* tetragonal Ca₂ZnN₂(001) with a rhombohedral Fe₂O₃(10-11) overlayer: ML-r2SCAN+rVV10 with HSE06 band edges barrier height for holes going from Fe₂O₃ to Ca₂ZnN₂ -1.94 eV
* SiC(110) [F-43m] with a cubic SrSe(100) overlayer: ML-r2SCAN+rVV10 with HSE06 band edges barrier height for holes going from SrSe to SiC -0.14 eV
* tetragonal SnO₂(100) with an orthorhombic ThSe₂(100) overlayer: ML-r2SCAN+rVV10 with HSE06 band edges barrier height for holes going from ThSe₂ to SnO₂ 2.86 eV
* cubic BaO(100) with an ε-GaSe(0001) overlayer: ML-r2SCAN+rVV10 with HSE06 band edges barrier height for holes going from GaSe to BaO -0.71 eV
* tetragonal ZnCN₂(110) with a hexagonal SrAgP(10-12) overlayer: ML-r2SCAN+rVV10 with HSE06 band edges barrier height for holes going from SrAgP to ZnCN₂ 2.82 eV
* matlockite-type BaHCl(001) with an orthorhombic GeSe(100) overlayer: ML-r2SCAN+rVV10 with HSE06 band edges barrier height for holes going from GeSe to BaHCl 1.42 eV
* I-42m Zr3GeO8(103) on R-3m Cs2O(0001): ML-r2SCAN+rVV10 with HSE06 band edges barrier height for holes going from Zr₃GeO₈ to Cs₂O -4.27 eV
* rhombohedral Al₂O₃(01-12) with a rosiaite-type PbSb₂O₆(10-12) overlayer: ML-r2SCAN+rVV10 with HSE06 band edges barrier height for holes going from PbSb₂O₆ to Al₂O₃ 1.17 eV